These calculated values have been blurred a little, so none is exact

| Compound | Space group | System | Functional | Remark | Result |
|---|---|---|---|---|---|
| Si2N2O | Cmc21 | nearest-neighbor pair of oxygen substituting for nitrogen and a fluorine atom occupying an oxygen site | approximate HSE06 | - | complex binding energy for total charge -2 0.21 eV |
| hexagonal La2O3 | - | C_La substitution | approximate HSE06 | C_La(-5) may not be converged; C_La can rearrange into a lower defect; the host may rearrange around C_La(-5); the host may rearrange around C_La(-4) | location of ε(-4/-5) above the valence band edge 3.68 eV |
| CdTe | F-43m | -3 state of Cu on the Cd site paired with a Cd vacancy, zinc-blende | approximate r2SCAN | The guest and the vacancy have formal charges of one sign, so they may repel, and be kept together only by the definition | long-range migration barrier (in all three dimensions) 0.68 eV |
| AlN | P63mc | migration of interstitial Zr, wurtzite, charge +4 | approximate r2SCAN | In r2SCAN a form with the displaced host atom further from the guest, or the host further rearranged, lies up to 0.6 eV below the lowest compact form | energy barrier for diffusion (excluding formation) (within the (0 0 1) plane) 1.55 eV |
| cubic diamond (C) | - | Al_C-B_C complex | approximate HSE06 | - | location of ε(-1/-2) above the valence band edge 4.11 eV |
| rock-salt MgO | - | mobile interstitial Zr in the +2 charge state, unpaired electrons: 2 | approximate r2SCAN | In r2SCAN a form with the displaced host atom further from the guest, or the host further rearranged, lies up to 0.6 eV below the lowest compact form; If the spin changes on the way, to 0 unpaired electrons, the barrier in r2SCAN could be as low as 0.55 eV; If the spin changes on the way, to 0 unpaired electrons, the barrier in HSE06 could be as low as 0.45 eV | activation energy for migration (in all three dimensions) 1.3 eV |
| zinc-blende ZnS | - | empty S lattice site and the V_Zn defect side by side | approximate HSE06 | - | (0/-2) level measured from the valence band maximum 2.35 eV |
| zinc-blende SiGe | - | C on Si's site next to P on Ge's site, an ordered alloy | approximate HSE06 | C_Si–P_Ge(0) can rearrange into a lower defect; C_Si(0) can rearrange into a lower defect | binding energy (positive if they attract) (C_Si(0) + P_Ge(+1) + e⁻ → C_Si–P_Ge(0)) 0.18 eV |
| polar orthorhombic HfO2 | Pca21 | nearest-neighbor pair of a Zr atom occupying a Hf site and Si on the Hf site | approximate HSE06 | - | charge-conserving binding energy for Si_Hf(-2) + Zr_Hf(0) → Si_Hf–Zr_Hf(-2) 0.04 eV |
| 4H-SiC | - | complex of Al in place of one Si atom and substitutional C on the Si sublattice | approximate HSE06 | - | neutral complex dissociation energy 0.47 eV |
| GaN | P63mc | vacancy-assisted Fe on Ga sites (with V_Ga), q = -3, wurtzite, unpaired electrons: 5 | approximate r2SCAN | - | long-range migration barrier (within the (0 0 1) plane) 1.45 eV |
| wurtzite BeO | - | Pd atom at an interstitial site carrying total charge 0 | approximate r2SCAN | - | long-range migration barrier (within the (0 0 1) plane) 0.18 eV |
| β-Ga2O3 | - | one Fe atom in place of a host Ga atom directly beside the F-on-O substitution | approximate HSE06 | - | fixed-charge binding energy for F_O(+1) + Fe_Ga(0) → F_O–Fe_Ga(+1) 0.08 eV |
| cubic Sc2O3 | Ia-3 | first-neighbour pair formed by Mg at a site normally held by Sc and Mg on the Sc sublattice | approximate HSE06 | - | binding energy for all-neutral constituents 0.86 eV |
| beta-Si3N4 | - | substitutional Al on the Si site with a single C atom replacing Si as its nearest neighbour | approximate HSE06 | - | binding energy, neutral complex from neutral partners 0.63 eV |
| α-Al2O3 | - | N_O-V_Al complex | approximate HSE06 | N_O–v_Al can rearrange into a lower defect; v_Al can rearrange into a lower defect | binding energy (positive if they attract) (N_O(0) + v_Al(0) → N_O–v_Al(0)) 3.64 eV |